Rough figures, taken from calculations and perturbed at random

crystal & symmetry & case & method & remark & result \\
\hline
4H-SiC & - & (Si_C–F_C) defect complex & approximate hybrid DFT (HSE06) & - & transition level above valence band (0/-1) 3.9 eV \\
α-Al₂O₃ & - & (Oᵢ–Hᵢ) defect complex & approximate hybrid DFT (HSE06) & - & transition level above valence band (+2/+1) 0.35 eV \\
wurtzite AlN & - & (Zr_Al–S_N) defect complex & approximate hybrid DFT (HSE06) & - & transition level above valence band (+2/+1) 3.37 eV \\
bixbyite In₂O₃ & Ia3̄ & V_In & approximate hybrid DFT (HSE06) & - & transition level above valence band (0/-3) 1.52 eV \\
wurtzite GaN & - & (Mn_Ga–C_Ga) defect complex & approximate hybrid DFT (HSE06) & - & transition level above valence band (+3/+2) 0.63 eV \\
monoclinic ZrO2 & P21/c & La on Zr's site next to N on O's site & approximate hybrid DFT (HSE06) & - & transition level above valence band (+1/0) 2.08 eV \\
diamond cubic Si & Fd3̄m & (Cuᵢ–In_Si) defect complex & approximate hybrid DFT (HSE06) & at or just beyond a band edge in HSE06 & transition level above valence band (+1/0) -0.27 eV \\
monoclinic HfO2 & P21/c & Sn on Hf's site next to Ta on Hf's site & approximate hybrid DFT (HSE06) & some electrons of Sn_Hf–Ta_Hf(-2) may be the host's own; some electrons of Sn_Hf–Ta_Hf(-3) may be the host's own & transition level above valence band (-2/-3) 5.38 eV \\
low quartz (SiO₂) & - & (Naᵢ–C_O) defect complex & approximate hybrid DFT (HSE06) & C_O–Na_i(+2) may not be converged; C_O–Na_i(+1) is lower with its parts further apart & transition level above valence band (+2/+1) 1.7 eV \\
romarchite (SnO) & - & (Y_Sn–F_O) defect complex & approximate hybrid DFT (HSE06) & F_O–Y_Sn(+2) has rearranged away from the named sites; F_O–Y_Sn(0) has rearranged away from the named sites & transition level above valence band (+2/0) 0.02 eV \\
zinc-blende GaAs & F-43m & As on Ga's site next to C on As's site & approximate hybrid DFT (HSE06) & - & transition level above valence band (+1/0) 0.72 eV \\
diamond-cubic Ge & Fd3̄m & (V_Ge–Ga_Ge) defect complex & approximate hybrid DFT (HSE06) & - & transition level above valence band (-1/-2) 0.76 eV \\
hexagonal La₂O₃ & P3̄m1 & (V_La–Hf_La) defect complex & approximate hybrid DFT (HSE06) & - & transition level above valence band (+1/0) 0.42 eV \\
β-Si₃N₄ & P6₃/m & (Al_Si–Al_Si) defect complex & approximate hybrid DFT (HSE06) & - & transition level above valence band (0/-1) 0.6 eV \\
ordered Hf₀.₅Zr₀.₅O₂ & Pc & (Ta_Hf–N_O) defect complex, compositionally ordered alloy & approximate hybrid DFT (HSE06) & - & transition level above valence band (0/-1) 5.13 eV \\
Si₂N₂O & Cmc2₁ & (Hᵢ–P_Si) defect complex & approximate hybrid DFT (HSE06) & - & transition level above valence band (0/-2) 5.51 eV \\
cubic Sc₂O₃ & - & (N_O–Al_Sc) defect complex & approximate hybrid DFT (HSE06) & - & transition level above valence band (+2/0) 1.38 eV \\
anatase TiO₂ & I4₁/amd & Y_Ti & approximate hybrid DFT (HSE06) & the host may rearrange around Y_Ti(+1) & transition level above valence band (+1/0) 0.83 eV \\
cubic CaF₂ & - & (Hᵢ–Fᵢ) defect complex & approximate hybrid DFT (HSE06) & - & transition level above valence band (+1/0) 0.33 eV \\
C & Fd-3m & vacancy of C next to a vacancy of C & approximate hybrid DFT (HSE06) & - & transition level above valence band (+1/0) 1.51 eV \\
monoclinic Ga₂O₃ & - & (N_O–Al_Ga) defect complex & approximate hybrid DFT (HSE06) & - & transition level above valence band (0/-1) 2.85 eV \\
HfSiO₄ & I4₁/amd & (P_Si–Al_Si) defect complex & approximate hybrid DFT (HSE06) & - & transition level above valence band (+1/0) 0.16 eV \\
wurtzite ZnO & P6₃mc & (Hᵢ–Si_Zn) defect complex & approximate hybrid DFT (HSE06) & - & transition level above valence band (+3/+1) 1.68 eV \\
hexagonal BN & - & (V_N–C_N) defect complex & approximate hybrid DFT (HSE06) & C_N–v_N(-1) has rearranged away from the named sites; at or just beyond a band edge in HSE06 & transition level above valence band (-1/-2) 5.5 eV \\
zircon-type ZrSiO₄ & - & (P_Si–F_O) defect complex & approximate hybrid DFT (HSE06) & - & transition level above valence band (+2/0) 3.73 eV \\
ZnTe & F-43m & N on Te's site next to a vacancy of Zn & approximate hybrid DFT (HSE06) & N_Te–v_Zn(+2) can rearrange into a lower defect; the host may rearrange around N_Te–v_Zn(+2); N_Te–v_Zn(+1) can rearrange into a lower defect; the host may rearrange around N_Te–v_Zn(+1); N_Te–v_Zn can rearrange into a lower defect & transition level above valence band (+2/+1) -0.07 eV \\
2H-MoS₂ & - & (V_Mo–Cl_S) defect complex & approximate hybrid DFT (HSE06) & Cl_S–v_Mo(-3) may not be converged & transition level above valence band (-2/-3) 1.47 eV \\
sphalerite-type CdTe & - & F_Te & approximate hybrid DFT (HSE06) & - & transition level above valence band (+1/-1) 1.19 eV \\
zinc-blende SiGe & F-43m & B on Si's site next to a vacancy of Ge, an ordered alloy & approximate hybrid DFT (HSE06) & B_Si–v_Ge(+1) can rearrange into a lower defect; B_Si–v_Ge(0) can rearrange into a lower defect; at or just beyond a band edge in HSE06 & transition level above valence band (+1/0) -0.2 eV \\
c-BAs & - & (Hᵢ–As_B) defect complex & approximate hybrid DFT (HSE06) & - & transition level above valence band (+1/0) 1.47 eV \\
InGaZnO4 & P2/m & Li on Zn's site next to Li on Zn's site, an ordered alloy & approximate hybrid DFT (HSE06) & - & transition level above valence band (-1/-2) 1.92 eV \\
B1 MgO & - & (V_Mg–N_O) defect complex & approximate hybrid DFT (HSE06) & N_O–v_Mg(+5) may not be converged; N_O–v_Mg(+3) can rearrange into a lower defect; N_O–v_Mg can rearrange into a lower defect & transition level above valence band (+5/+3) 0.48 eV \\